triclinic Eu3BPd3Au16 (P1, no. 1) | ML-r²SCAN, quasi-harmonic to first order | αV/3 at 300 K (r2SCAN) 15.8 10⁻⁶/K
amorphous B0.92Al0.08O0.072N0.952 | ML-r²SCAN+rVV10 (remark: a learned potential made the glass) | mass density 2.46 g/cm^3
monoclinic CsBSe2 (C2/c, no. 15) | ML-r²SCAN+rVV10 | effective hole mass 1.47 m_e
amorphous 67.3La2O3-19.6Al2O3-13.1TiO2 (mol%) | ML-r²SCAN+rVV10 (remark: a learned potential made the glass) | Young's modulus (Y) 86 GPa
Gd6LuNi14B7 (Amm2) | ML-r²SCAN, quasi-harmonic to first order | αV/3 at 300 K (r2SCAN) 9.9 10⁻⁶/K
amorphous Si0.5Al0.3Ta0.2O1.671N0.186 | ML-HSE06 (remark: a learned potential made the glass) | predicted E_gap (incl. tail states) 4.19 eV
orthorhombic Ca2Mg(OH)6 (Cmce, no. 64) | ML-r²SCAN+U, with HSE06's ε∞ | low-frequency dielectric constant 11.4
ZnO (10-10) on a WC (11-20) substrate | ML-r²SCAN+rVV10 (remark: this method failed a lab check) | interfacial work of separation 2.71 J/m²
triclinic C16H12FeO2Se (P-1, no. 2) | ML-r²SCAN+rVV10 | bulk elastic modulus 12.1 GPa
trigonal Ca3Se2S (P-3m1, no. 164) | ML-HSE06 | predicted energy gap 2.99 eV
hexagonal TiMnSn (P63/mmc, no. 194), (11-22)-oriented surface | ML-r2SCAN | work function φ 4.10 eV
rhombohedral Sr2AsF (R-3m, no. 166) | ML-HSE06 | predicted energy gap 1.80 eV
AuIn2GaO5 (P63/mmc), (20-21) surface | an ML model of the study of adsorption in HSE06 (starting from r²SCAN's structures) | HSE06 adsorption energy of OH 0.97 eV
a-N0.7Si0.3O2.35/4H-SiC | ML-r²SCAN with hybrid band edges (remark: a learned potential made the glass; this method failed a lab check) | electron barrier height 2.31 eV
interface between Ir (111) and Si-terminated 312 MAX-type Ti3SiC2 (0001) | ML-r²SCAN+rVV10 (remark: this method failed a lab check) | interfacial work of separation 4.67 J/m²
monoclinic Hf9Co14SO38 (C2/c, no. 15) | ML-DD-r²SCANH | predicted energy gap 3.15 eV